| compound | theory | remark | separation work [J/m^2] |
|---|---|---|---|
| tetragonal HgF₂(110) with a hexagonal TaSi₂(10-10) overlayer | ML-r²SCAN+rVV10 | this method failed a lab check | 3.07 |
| hexagonal MoSe₂(0001) with a cubic ZrC(100) overlayer | ML-r²SCAN+rVV10 | this method failed a lab check | 0.57 |
| monoclinic AlWO₄(20-1) with a rhombohedral Sb₂Te₃(0001) overlayer | ML-r²SCAN+rVV10 | this method failed a lab check | 0.29 |
| WC-type MoP(10-11) with a CrB-type TaB(001) overlayer | ML-r²SCAN+rVV10 | this method failed a lab check | 4.63 |
| hexagonal BeO(10-10) with a rhombohedral Ba₃As₂O₈(01-15) overlayer | ML-r²SCAN+rVV10 | this method failed a lab check | 1.06 |
| cubic Ge(100) with a hexagonal Nb₂AlC(0001) overlayer | ML-r²SCAN+rVV10 | this method failed a lab check | 3.44 |
| Pnna GeAsSe(001) on P63mc ZnO(11-20) | ML-r²SCAN+rVV10 | this method failed a lab check | 0.51 |
| trigonal Ag₂BaS₂(0001) with a cubic AuZn(111) overlayer | ML-r²SCAN+rVV10 | this method failed a lab check | 1.45 |
| orthorhombic BaAg₂(011) with an orthorhombic Cu₂SnTe₃(121) overlayer | ML-r²SCAN+rVV10 | this method failed a lab check | 1.27 |
| trigonal Li₂CeP₂(0001) with a tetragonal Ba₂HfS₄(001) overlayer | ML-r²SCAN+rVV10 | this method failed a lab check | 0.66 |
| orthorhombic ScAlN₂(010) [wurtzite (10-10)] with a tetragonal ZrS(001) overlayer | ML-r²SCAN+rVV10 | this method failed a lab check | 1.10 |
| rock-salt LiF(100) with a monoclinic As₂Te₃(100) overlayer | ML-r²SCAN+rVV10 | this method failed a lab check | 0.20 |
| cubic SrTe(100) with a cubic RuAl(110) overlayer | ML-r²SCAN+rVV10 | this method failed a lab check | 1.28 |
| I4/mmm Gd2BiO2(001) on I-4 Cu2ZnSnS4(100) | ML-r²SCAN+rVV10 | this method failed a lab check | 2.68 |
| Fm-3m Ir(111) on P63/m Ca5P3O12F(0001) | ML-r²SCAN+rVV10 | this method failed a lab check | 0.72 |
| tetragonal W₂B(211) with an orthorhombic CaCl₂(110) overlayer | ML-r²SCAN+rVV10 | this method failed a lab check | 0.82 |